Surrogate-model predictions

Task: estimate the estimated r²SCAN+rVV10 result for a tetragonal WSi2(001)/orthorhombic CaTi2O4(010) stack.
Answer: work of separation (WoS) 2.88 J/m²

Task: estimate the estimated r²SCAN+rVV10 result for a rhombohedral ZnTiO3(0001)/orthorhombic BaI2(001) stack.
Answer: work of separation (WoS) 0.8 J/m²